Within ML-r2SCAN meta-GGA, Fe6GaIn in Cmmm is found to have a magnitude of the spin polarization at the Fermi level of 32.6 %.
TbGa2Zn in P63/mmc was studied in ML-r2SCAN meta-GGA (remark: 4f moments left out), where its net magnetic moment μ equals 0.000 μB per atom.
Ca4MnNb2V3SnO18 in R3 was studied in ML-r²SCAN+U, where its K equals 162 GPa.
Within ML-r²SCAN shifted to the HSE06 gap+SOC, K5AgI6 in C2/m is found to have a long-wavelength refractive index of 1.79.
Within ML-r²SCAN+U and HSE06, Ti₁₂Zn₃Co₆O₂₈ in Cc is found to have an absolute hydrostatic piezoelectric constant dh of 0.61 pC/N.
Within ML-r2SCAN meta-GGA, Li₃SeS₃Br in R3m is found to have a hole effective mass in the ab plane of 1.95 m₀.
Within ML-r2SCAN meta-GGA, HfZr₂Al in P4/mmm is found to have a light transmittance τv of a 10 nm layer of 18.9 %.
Within ML-r²SCAN+rVV10, LiSb₂Mo₅OsO₁₁ in P-6m2 is found to have a magnitude of the spin polarization at the Fermi level of 4.0 %.
Ca₃AsCl₃ in Pm-3m was studied in ML-r²SCAN+rVV10, where its frequency of the highest phonon mode equals 307 cm⁻¹.
Mg₆Ni₃Fe₂O₁₂ in P-3m1 was studied in ML-r²SCAN+U, where its estimated min. direct gap equals 2.33 eV.
Within ML-r²SCAN+rVV10 shifted to the HSE06 gap, Cs2LiEuH6 in Fm-3m is found to have a photovoltaic efficiency limit of a 0.5 μm film from direct optical transitions of 11.1 %.
Within ML-r2SCAN meta-GGA, Ag3Au2In in Pmmm is found to have a V/N of 18.1 Å3/atom.
NaReSiO6 in P-1 was studied in ML-r²SCAN+rVV10, where its energy distance from the lowest conduction band to the next equals 0.03 eV.
AgGe2PS6 in C2/c was studied in ML-r²SCAN shifted to the HSE06 gap, where its birefringence at 589 nm equals 0.28.
The (0 0 1) surface of walstromite (BaCa₂Si₃O₉) was studied in ML-r2SCAN meta-GGA, where its mean of the two principal surface stresses (tension positive) equals 0.66 N/m.
NaAgAs in Imm2 was studied in ML-r2SCAN meta-GGA, where its interband ε2 at 0.75 eV equals 5.4.
KCdAsBr₆ in P312 was studied in ML-r²SCAN+rVV10, where its energy distance from the lowest conduction band to the next equals 0.20 eV.
Within ML-GGA-PBEsol, Nb4V4C3S2N3 in P21/m is found to have a crystallographic density Dx of 6.72 g/cm3.
Within ML-r2SCAN meta-GGA, Ba3Hf4P4Ir3Ru3 in Immm is found to have a single-crystal elastic constant C13 of 56 GPa.
Li₅BiS₄ in Immm was studied in ML-r²SCAN shifted to the HSE06 gap, where its estimated excess of the optical onset over the energy gap equals 0.457 eV.
InB₂Se₄ in P2/m was studied in ML-r²SCAN+rVV10, where its cohesive energy Ec including the spin-orbit interaction equals 3.93 eV/atom.
Zr6RuCu5 in I4/mmm was studied in ML-r2SCAN meta-GGA, where its σ_abs/V for a small spherical nanoparticle in water at λ = 400–700 nm equals 18.4 μm²/μm³.
Within ML-r²SCAN shifted to the HSE06 gap, BaNa2SrY2W2O12 in F-43m is found to have a photovoltaic efficiency limit of a 0.5 μm film from direct optical transitions of 0.0 %.
Within ML-r2SCAN meta-GGA, Y₃GaSc₈ in R3m is found to have an ε1 at 633 nm of -2.6.